# Surrogate-model predictions for materials that may not exist (not calculations)

crystal	space group	theory	predicted lowest direct bandgap [eV]
TaRbO₃	C222₁	ML-HSE06	4.7